Estimated by a model fitted to DFT

crystal, theory, remark, work of separation [J/m²]
I41md TaP(001) on I4/mmm In(110), ML-estimated r2SCAN+rVV10, -, 3.35
P63/m PrBr3(11-20) on Fm-3m Li3Sb(100), ML-estimated r2SCAN+rVV10, -, 0.5
P-6m2 NbN(10-12) on F-43m InAs(100), ML-estimated r2SCAN+rVV10, this method failed a lab check: work of separation, 3.14
tetragonal NbAs (101)/tetragonal TbVO4 (110), ML-estimated r2SCAN+rVV10, this method failed a lab check: work of separation, 1.36
hexagonal MnSb (10-10)/tetragonal Pb2ZrTiO6 (100) [perovskite (110)], ML-estimated r2SCAN+rVV10, this method failed a lab check: work of separation, 1.07
hexagonal SrAg5 (11-21)/tetragonal TiSb2 (112), ML-estimated r2SCAN+rVV10, -, 1.76
Fm-3m Yb(100) on I-42m Cu2WS4(001), ML-estimated r2SCAN+rVV10, this method failed a lab check: work of separation, 1.56
hexagonal LaGa2 (0001)/cubic ZrRu (100), ML-estimated r2SCAN+rVV10, -, 3.77